CaO₆PdSr₃ in No. 62; ML-r²SCAN; strongest infrared line's intensity: 1139 km/mol
BeHgS₂ in No. 8; ML-r²SCAN; strongest infrared line's intensity: 507 km/mol
MgMnO₆Te₂ in No. 55; ML-r2SCAN+U and HSE06; strongest infrared line's intensity: 1037 km/mol
Cl₆K₂Te in No. 14; ML-r2SCAN+rVV10 and r2SCAN; strongest infrared line's intensity: 417 km/mol